{"formula": "cubic K2Rb4MgBr8", "sg": "Fm-3m", "xc": "ML-r2SCAN shifted to the HSE06 gap with spin–orbit coupling", "optical anisotropy Δn (589 nm)": 0.0021}